{"compound": "rhombohedral BiAlO3(11-20) grown on ferroelectric orthorhombic HfO2(100)", "method": "ML-r2SCAN+rVV10", "remark": "this method failed a lab check", "work of separation [J m⁻²]": 2.66}
{"compound": "Fm-3m Co(100) on P6/mmm YSi2(10-10)", "method": "ML-r2SCAN+rVV10", "remark": "this method failed a lab check", "work of separation [J m⁻²]": 3.69}
{"compound": "cubic La(111) grown on hexagonal Li3As(10-10)", "method": "ML-r2SCAN+rVV10", "remark": "this method failed a lab check", "work of separation [J m⁻²]": 0.90}
{"compound": "tetragonal TiAl3(001) grown on cubic HoTe(100)", "method": "ML-r2SCAN+rVV10", "remark": "this method failed a lab check", "work of separation [J m⁻²]": 1.73}
{"compound": "orthorhombic Ni2Si(100) grown on orthorhombic ZrGe2(021)", "method": "ML-r2SCAN+rVV10", "remark": "this method failed a lab check", "work of separation [J m⁻²]": 3.04}
{"compound": "tetragonal Cu2CdSiTe4(001) grown on monoclinic InTaO4(110)", "method": "ML-r2SCAN+rVV10", "remark": "this method failed a lab check", "work of separation [J m⁻²]": 0.57}
{"compound": "P21/c TaON(100) on Fm-3m LaSb(100)", "method": "ML-r2SCAN+rVV10", "remark": "this method failed a lab check", "work of separation [J m⁻²]": 1.10}
{"compound": "hexagonal Ti2AlC(0001) grown on rhombohedral NdAlO3(10-14)", "method": "ML-r2SCAN+rVV10", "remark": "this method failed a lab check", "work of separation [J m⁻²]": 2.56}